Estimated by a model fitted to DFT

When N on interstitial sites in charge state -1 in InP (zinc-blende) is calculated with surrogate r2SCAN, the migration enthalpy is 1.55 eV.

We ran ML-estimated r2SCAN on diffusing Bi interstitials in charge state +1 in ZrO2 (monoclinic) and found that its energy barrier for diffusion (excluding formation) is 2.05 eV.

When Mo_Zn–V_Zn pair [+2] in ZnO (wurtzite) is calculated with estimated r2SCAN, the energy barrier for diffusion (excluding formation) is 1.99 eV.

We ran ML-predicted r2SCAN on the +1 state of O-site Cl with an adjacent O vacancy in Y2O3 (space group Ia-3) (bixbyite) and found that its migration enthalpy is 2.79 eV.

When Sb substituting C and migrating via a C vacancy in rock-salt TaC is calculated with surrogate r2SCAN, the migration barrier is 4.74 eV.

We ran ML-predicted r2SCAN on Ta(i) in charge state 0 in Si2N2O (space group Cmc21) (orthorhombic) and found that its migration barrier is 0.87 eV.

When Si atom at an interstitial site, q = +2 in zinc-blende GaSb is calculated with estimated r2SCAN, the kinetic barrier to long-range diffusion is 0.87 eV.

We ran ML-predicted r2SCAN on C in interstitial configuration in the -2 charge state in zinc-blende GaP and found that its energy barrier for diffusion (excluding formation) is 1.14 eV.

We ran estimated r2SCAN on As_Al + V_Al complex in Al (fcc) and found that its diffusion barrier is 0.88 eV.

When Sc on the Si site paired with a Si vacancy in TiSi2 (C54) is calculated with ML-predicted r2SCAN, the migration barrier is 1.47 eV.

When Cr in interstitial configuration carrying total charge 0 in fluorite CaF2 is calculated with estimated HSE06, the energy barrier for diffusion (excluding formation) is 1.26 eV.

When migration of interstitial hydrogen in GeO2 (space group P3121) (α-quartz, charge -1) is calculated with surrogate r2SCAN, the long-range migration barrier is 0.88 eV.

When interstitial bromine diffusion in AlAs (space group F-43m) (zinc-blende, charge -1) is calculated with ML-r2SCAN, the long-range migration barrier is 1.08 eV.

We ran ML-r2SCAN on vacancy-assisted Cd on Sn sites (with V_Sn) in charge state -6 in rutile SnO2 and found that its hopping barrier for long-range diffusion is 2.1 eV.

When Se(As) diffusing via V(As), q = 0 in In0.5Ga0.5As, with In and Ga in alternate (001) planes (the real alloy is mostly random) is calculated with ML-estimated HSE06, the rate-limiting migration barrier is 2.58 eV.

When interstitial Mn diffusion in MgO (space group Fm-3m) (rock-salt, charge +3) is calculated with ML-r2SCAN, the hopping barrier for long-range diffusion is 0.96 eV.

We ran ML-predicted r2SCAN on interstitially diffusing Mo with charge +1 in bulk 2H-WSe2 and found that its kinetic barrier to long-range diffusion is 1.38 eV.

We ran surrogate r2SCAN on the interstitial Pt atom [+4] in LaAlO3 (rhombohedral) and found that its migration barrier is 2.79 eV.

We ran ML-predicted r2SCAN on Ru migration by the interstitial mechanism in Cu2O (space group Pn-3m) (cuprite, charge +1) and found that its long-range migration barrier is 0.94 eV.

When N migration by the vacancy mechanism in HfSiO4 (space group I41/amd) (zircon-type, on O's site, paired with a vacancy of O, charge 0) is calculated with ML-r2SCAN, the activation energy for migration is 3.14 eV.

We ran ML-estimated r2SCAN on I migration by the vacancy mechanism in SiC (space group F-43m) (3C, on Si's site, paired with a vacancy of Si, charge +1) and found that its migration barrier is 5.76 eV.

When Se on interstitial sites with charge +6 in ZrSiO4 (zircon-type) is calculated with ML-predicted r2SCAN, the migration barrier is 2.01 eV.

When the interstitial B atom, q = +1 in YF3 (orthorhombic) is calculated with ML-estimated r2SCAN, the long-range migration barrier is 1.1 eV.

We ran ML-estimated r2SCAN on As(Si) diffusing via V(Si) [+2] in silicon and found that its long-range migration barrier is 1.6 eV.